At the ML-r2SCAN+rVV10 and r2SCAN level, MgMnAl2Cd2Te6 (space group P3m1) shows an e⁻ polaron eff. mass of 0.351 m_0.
At the ML-DFT (r2SCAN) level, FeBiV2O8 (space group I-4m2) shows an e⁻ polaron eff. mass of 6.9 m_0.
At the ML-DFT (r2SCAN) level, BaNiMgTeO6 (space group Cc) shows an e⁻ polaron eff. mass of 0.71 m_0.
According to ML-r2SCAN+rVV10 and r2SCAN, LiGdPtSn (space group F-43m) has an e⁻ polaron eff. mass of 0.72 m_0.
At the ML-DFT (r2SCAN) level, La2Na2O2TeS (space group P1) shows an e⁻ polaron eff. mass of 1.79 m_0.
At the ML-DFT (r2SCAN) level, Sc2Te2S (space group R-3m) shows an e⁻ polaron eff. mass of 0.80 m_0.
According to ML-DFT (r2SCAN), Al2GeO4Br2 (space group Pnma) has an e⁻ polaron eff. mass of 0.52 m_0.
According to ML-DFT (r2SCAN), CsBe2P3O10 (space group C2/c) has an e⁻ polaron eff. mass of 1.02 m_0.
According to ML-DFT (r2SCAN), Rb2Pb(OH)6 (space group R-3) has an e⁻ polaron eff. mass of 0.97 m_0.
According to ML-DFT (r2SCAN), RhNbSe (space group P213) has an e⁻ polaron eff. mass of 1.41 m_0.
According to ML-DFT (r2SCAN), NaLi3Al4O8 (space group I4/mmm) has an e⁻ polaron eff. mass of 0.79 m_0.
According to ML-DFT (r2SCAN), AgReO4 (space group Ia-3) has an e⁻ polaron eff. mass of 3.44 m_0.
At the ML-DFT (r2SCAN) level, Sr7IrF18 (space group C222) shows an e⁻ polaron eff. mass of 10.2 m_0.
At the ML-r2SCAN+rVV10 and r2SCAN level, BiZnO2Cl (space group P21/m) shows an e⁻ polaron eff. mass of 1.37 m_0.
At the ML-r2SCAN+rVV10 and r2SCAN level, ZnAlAsTe (space group R3m) shows an e⁻ polaron eff. mass of 0.142 m_0.
According to ML-DFT (r2SCAN), Sr2Ca4Ho3Nb3O18 (space group P-1) has an e⁻ polaron eff. mass of 4.8 m_0.